Surrogate-model predictions for known or invented materials (not simulated directly)

| Compound | Symmetry | Theory | Highest polar LO phonon frequency [cm-1] |
|---|---|---|---|
| Ge2SiN4 | Imma | ML-r2SCAN | 934 |